ML estimates

[ML-DFT-r2SCAN] Ti3Co2Si3 (Cmcm), Co and Si on each other's sites, charge: 0: energy cost of swapping two nearby atoms = 1.69 eV
[ML-r2SCAN+rVV10] CrAgTi2S6 homobilayer (remark: this method failed a lab check): interfacial work of separation = 0.331 J/m^2
[ML-r2SCAN+rVV10 with HSE06 band edges] monoclinic HfTe3(10-1) deposited on rhombohedral RbIO3(11-20) (remark: this method failed a lab check): ΦBn = 1.05 eV
[ML-r2SCAN+rVV10 with HSE06 band edges] P63/mmc MoS2(0001) on F-43m ScNiSb(100), fit 3: VBO (MoS2 relative to ScNiSb) = -0.96 eV
[ML-r2SCAN+rVV10 with HSE06 band edges] cubic PtAl(100) deposited on orthorhombic ScAlN2(010) [wurtzite (10-10)] (remark: this method failed a lab check): ΦBn = 2.20 eV
[ML-DFT-r2SCAN] CaB2C6 (P6/mmm): bulk resistivity at room temperature = 13.9 μΩ·cm
[ML-r2SCAN+rVV10 with HSE06 band edges] hexagonal Mg(0001) deposited on orthorhombic ScAlN2(010) [wurtzite (10-10)] (remark: this method failed a lab check): ΦBn = 1.78 eV
[ML-r2SCAN+rVV10] trigonal La2O3(0001)/tetragonal MoO2(101) stack (remark: this method failed a lab check): separation work = 1.88 J/m^2
[ML-DFT-HSE06] Ge10H14F6N2O4Co2 (P-1): estimated VBM–CBM gap = 3.64 eV
[ML-r2SCAN+rVV10 with HSE06 band edges] orthorhombic Te2SO7(010) grown on rhombohedral CdCN2(01-12): VBO (Te2SO7 relative to CdCN2) = -3.58 eV
[ML-r2SCAN+rVV10] LiCl(110) (rock salt structure)/Ag(111) interface (remark: this method failed a lab check): ideal work of separation (W_sep) = 0.45 J/m^2
[ML-DFT-r2SCAN] VNb4S4 (Pm), (10-1) surface: surface energy σ = 0.99 J/m^2